## ordered Rb0.375K0.5Na0.125Br in R-3m, #166
ML-r2SCAN+rVV10 results
effective mass of holes: 4.1 m₀

## AcSbOS2 in P4/nmm, #129
ML-r2SCAN+rVV10 results
effective mass of holes: 0.149 m₀

## Na2TiMoO6 in P-31c
ML-DFT (r2SCAN) results
effective mass of holes: 5.4 m₀

## CsSi3BP4 in Pbcm, #57
ML-DFT (r2SCAN) results
effective mass of holes: 1.16 m₀

## LaIn3O6 in Pmc21
ML-r2SCAN, averaged at 300 K, over all directions results
average hole effective mass: 4.7 m₀

## C18H18In2Cl6S4 in P-1
ML-r2SCAN+rVV10 results
effective mass of holes: 6.8 m₀

## ordered W0.5Mo0.5Se1.5S0.5 in P2_1, #4
ML-DFT (r2SCAN) results
effective mass of holes: 1.02 m₀

## V6MgCa6Sr4P6O39 in P-1, #2
ML-r2SCAN+U results
effective mass of holes: 17.0 m₀

## TiAl4MgY2O12 in Pm, #6
ML-DFT (r2SCAN) results
effective mass of holes: 3.3 m₀

## IrIn2O6 in Pnnm, #58
ML-DFT (r2SCAN) results
effective mass of holes: 4.4 m₀

## NaGa(BO3)F in P-6
ML-r2SCAN+rVV10 results
effective mass of holes: 5.1 m₀

## AlCoMnTa in F-43m, #216
ML-DFT (r2SCAN) results
effective mass of holes: 0.67 m₀

## HfSi3C2 in Cc, #9
ML-HSE06 with spin-orbit coupling where it matters, averaged at 300 K, over all directions results
direction-averaged hole mass from HSE06: 0.45 m₀

## Sn5O2(VO4)2 in P-1
ML-DFT (r2SCAN) results
effective mass of holes: 2.10 m₀

## BiFeAl2S6 in C2/c
ML-r2SCAN+rVV10 results
effective mass of holes: 1.80 m₀

## Na2Sb5O3S2C2As2F9 in P-1, #2
ML-r2SCAN+rVV10 results
effective mass of holes: 2.75 m₀

## CuAcKO3 in C2/m, #12
ML-DFT (r2SCAN) results
effective mass of holes: 0.78 m₀

## In4GeSb2Se in I-42m
ML-r2SCAN+rVV10 results
effective mass of holes: 0.41 m₀

## Sn6InZrNa9F26 in P6_3/m, #176
ML-DFT (r2SCAN) results
effective mass of holes: 5.3 m₀

## Si9H12Ti2O7S in Cmcm, #63
ML-r2SCAN+rVV10 results
effective mass of holes: 1.74 m₀

## SrB2O4 in I-42d
ML-DFT (r2SCAN) results
effective mass of holes: 5.2 m₀

## AlBeMgAgS4 in P2_1, #4
ML-r2SCAN, averaged at 300 K, over all directions results
average hole effective mass: 1.92 m₀

## GeRh2O5 in Pnma
ML-DFT (r2SCAN) results
effective mass of holes: 4.2 m₀

## Bi4P2Se3 in P-3m1, #164
ML-r2SCAN+rVV10 results
effective mass of holes: 0.319 m₀